Machine-learning estimates for materials that may not exist (not first-principles results).

crystal; space group; system; theory; remark; result
Li₂Ga; P6₃/mmc, no. 194; neutral Ga vacancy (V_Ga), Ga-rich; ML-r2SCAN; -; formation energy E_f 1.57 eV
rhodium ditelluride/monolayer lead iodide contact; -; -; ML-r²SCAN+rVV10; -; energy per unit area to separate the interface into unrelaxed slabs 0.21 J/m2
gallium arsenide (001) contacted by trimolybdenum phosphide; -; -; ML-r²SCAN with HSE06 band edges; this method failed a lab check; n-type SBH 0.69 eV
BaPdZn₂; R-3m, no. 166; (11-20) surface plane; ML-r2SCAN; -; work function Φ 3.01 eV
NbMn on amorphous SiO2; -; -; ML-r2SCAN; a learned potential made the glass; work per unit area to separate the interface without relaxation 1.98 J/m2
In dissolved in Pd at 600 K; -; -; ML-r2SCAN; -; ΔG_seg at grain boundaries -0.10 eV
amorphous Hf₀.₅₄Si₀.₂₈Ca₀.₁₈O₁.₂₃₅N₀.₃₉; -; -; ML-r²SCAN+rVV10; a learned potential made the glass; elastic modulus (E) 121 GPa
Ca6Ag2Al; Fmmm; -; ML-r2SCAN; -; predicted VBM–CBM gap 0.00 eV
Ca₂Cu₉Au; Immm, no. 71; (310) surface plane; ML-RPBE; -; DFT-RPBE adsorption energy E_ads of C 3.12 eV
CuBSeS; Cc, no. 9; N on the Se site (N_Se); ML-r²SCAN with HSE06 band edges; further charges may be stable; (1+/0) CTL above the VBM 0.01 eV
Ca₂HfMoO₆; R3, no. 146; -; ML-r²SCAN+U; without LO-TO splitting; top zone-centre optical mode 767 cm^-1
boron suboxide (01-12) on copper vanadium selenide (100); -; -; ML-r²SCAN+rVV10 with HSE06 band edges; -; valence band offset of B₆O with respect to Cu₃VSe₄ -0.24 eV
La₂Sn₂O₅; Cmme, no. 67; (010) surface plane, from the bulk band edges; ML-r²SCAN+rVV10; -; IP 5.12 eV
GeOS; I2₁2₁2₁, no. 24; (312) surface plane; ML-r²SCAN+D4; -; IP 6.63 eV
interface between Mo₃Al and alumina; -; -; ML-r2SCAN; a learned potential made the glass; work per unit area to separate the interface without relaxation 1.79 J/m2
CsNbS₅; P2₁/c, no. 14; -; ML-r²SCAN+rVV10; -; predicted VBM–CBM gap 1.61 eV
FrCaBr₃; P2₁2₁2, no. 18; -; ML-r²SCAN+rVV10; -; hole mass 4.3 mₑ
Ba12ZnSb4Pd; Cmcm; Sb and Pd on each other's sites, charge: 0; ML-r2SCAN; -; ΔE for site exchange of a nearby atom pair 0.61 eV
Ca₄PtGa; I422, no. 97; (310) surface plane; ML-r2SCAN; -; surface energy σ 0.66 J/m2
amorphous 64B₂O₃–31La₂O₃–5Ta₂O₅ (mol%); -; -; ML-r2SCAN; a learned potential made the glass; DC dielectric constant 11.3
Pnma Sr2Si(001) on R-3m Sb2Te2Se(0001); -; -; ML-r²SCAN+rVV10; this method failed a lab check; work of interfacial separation 0.81 J/m2
olivine-type calcium thiosilicate; -; Br on the S site (Br_S); ML-HSE06; further charges may be stable; (0/1−) CTL above the VBM 3.22 eV
Mg8Hg3MnGe4O16; Imm2; -; ML-HSEsol; -; predicted VBM–CBM gap 0.99 eV
Ca3Ti2Cu2SnO10; Pm; -; ML-vdW-DF3-opt2; -; predicted VBM–CBM gap 0.76 eV